Properties predicted by machine learning for known or invented materials (not calculations):

Al3NdO6 (No. 5) by ML-r2SCANh (remark: without LO-TO splitting) => highest zone-center phonon frequency 901 cm-1
TiFr5F9 (No. 26) by ML-DFT (r2SCAN) (remark: without LO-TO splitting) => highest zone-center phonon frequency 561 cm-1
Si2CN4 (No. 41) by ML-hybrid DFT (HSE06) (remark: without LO-TO splitting) => highest zone-center phonon frequency 2398 cm-1
V2W2O11 (P-1) by ML-DFT (r2SCAN) (remark: without LO-TO splitting) => highest zone-center phonon frequency 1070 cm-1
Hf16Ba6Na2O39 (No. 12) by ML-r2SCANh (remark: without LO-TO splitting) => highest zone-center phonon frequency 846 cm-1
Zn2NaCsP2 (No. 164) by ML-r2SCAN+rVV10 (remark: without LO-TO splitting) => highest zone-center phonon frequency 315 cm-1
Rb2FeSO4F3 (No. 60) by ML-r2SCAN+U (remark: without LO-TO splitting) => highest zone-center phonon frequency 1235 cm-1
SrTiSi3O9 (P-6c2) by ML-DFT (r2SCAN) (remark: without LO-TO splitting) => highest zone-center phonon frequency 1134 cm-1
In3V3Zr2Se6O28 (No. 6) by ML-DFT (r2SCAN) (remark: without LO-TO splitting) => highest zone-center phonon frequency 971 cm-1
ZnScGaZrN4 (P3m1) by ML-DFT (r2SCAN) (remark: without LO-TO splitting) => highest zone-center phonon frequency 711 cm-1
Cs2NaMn(CP)6 (P21/c) by ML-DFT (r2SCAN) (remark: without LO-TO splitting) => highest zone-center phonon frequency 1587 cm-1
Bi5Ti2Y (No. 55) by ML-r2SCAN+U (remark: without LO-TO splitting) => highest zone-center phonon frequency 203 cm-1
MgSr2BaSi2O8 (No. 164) by ML-PBEsol+U (remark: without LO-TO splitting) => highest zone-center phonon frequency 997 cm-1
ScSiSe3 (No. 148) by ML-r2SCAN+rVV10 (remark: without LO-TO splitting) => highest zone-center phonon frequency 548 cm-1
TiMnSr2O6 (No. 148) by ML-DFT (r2SCAN) (remark: without LO-TO splitting) => highest zone-center phonon frequency 822 cm-1
HoRa2SbO6 (No. 144) by ML-DFT (r2SCAN) (remark: without LO-TO splitting) => highest zone-center phonon frequency 741 cm-1